Estimates, from a fitted model

For each compound: ML-estimated total thermal conductivity [W/(m K)]; ML-estimated incompressibility [gigapascals]
W₀.₇Re₀.₃ | 33.3 350
Mg2Ge0.5Si0.5 | 4.09 54
NaCuPt₂F₁₁ | 1.56 28
BaH₄N₂ | 2.59 24
Ba₃HfGeS₇ | 0.71 46
Ba₃Ge₂S₇ | 1.06 35
PdRb₂Se₂ | 1.35 31
Ba₀.₇₈Cu₀.₂₂Bi₂Se₄ | 0.501 41
Tl₃AgS₂ | 0.455 24
YZn₃P₃ | 4.01 74
Er2TeO2 | 4.07 90
Cu₃NbS₃.₇₄Se₀.₂₆ | 3.31 44
NbCoZn | 12.7 180
CaTlCl₃ | 0.69 23
ordered AgGaSe₁.₅S₀.₅ | 0.65 54
DyMg2Bi2 | 3.22 43